Estimates for ideal, clean interfaces

Formula; Functional; Remark; Work of separation [J/m²]
film of Zr₃AlN(001) on Pt₂B(101̄0); surrogate r²SCAN+rVV10; -; 4.01
F-43m InP(110) on Fm-3m Na2S(111); surrogate r²SCAN+rVV10; -; 0.35
film of Pt(100) on SrMg₂Sb₂(0001); surrogate r²SCAN+rVV10; this method failed a lab check: work of separation; 2.87
film of PtS(101) on AlF₃(011̄2); surrogate r²SCAN+rVV10; -; 0.39
P63mc CdS(10-10) on I4/mmm Rb2HgO2(001); surrogate r²SCAN+rVV10; -; 0.28
film of Pd(111) on RbCl(110); surrogate r²SCAN+rVV10; this method failed a lab check: work of separation; 0.52
film of Os(0001) on Ti₃AlC(110); surrogate r²SCAN+rVV10; -; 5.1
film of ZrH₂(101) on Pb(111); surrogate r²SCAN+rVV10; -; 1.41